None of the values below was calculated or measured; each is a machine-learned estimate of what the named method would yield. Some random noise has been added.

In this work, the pair binding energy (neutral pair from neutral constituents, isolated defects minus complex) for a complex of B-site Zr and an interstitial Ti atom in c-BN at the ML-predicted HSE level is about 1.0 eV.
The entry for the titanium–palladium complex (Ti$_{\mathrm{i}}$–Pd$_{\mathrm{i}}$) in 3C-GaP records the ML-predicted HSE binding energy for neutral pair from neutral constituents (energy cost of separating the pair) as 1.0 eV.
ML-predicted HSE predicts the binding energy E_b for neutral pair from neutral constituents (isolated defects minus complex) for a substitutional Na impurity at the Ce site complexed with an Ag interstitial defect in ceria (CeO2) to be 3.4 eV.
We report the ML-predicted HSE binding energy (neutral pair relative to its separate neutral parts, positive if bound) for the nearest-neighbour configuration of an added W atom on top of the layer and an extra F atom on the monolayer in MoTe2 monolayer as 0.9 eV.
Question: For the first-neighbour pair formed by substitutional Si on the Mo site and Y substituting for Mo in MoSe2 monolayer (remark: all defects neutral), what is the defect-defect binding energy in ML-predicted HSE? Answer: 1.4 eV.
The ML-predicted HSE data give the binding energy (positive if they attract) (between neutral defects) for C on Te's site next to interstitial Cr in ZnTe (F-43m) as about 3.1 eV.
In the case of a tantalum interstitial neighboring aluminum replacing gallium in wurtzite GaN (No. 186), the binding energy (positive if they attract) (between neutral defects) from ML-predicted HSE is 1.2 eV.
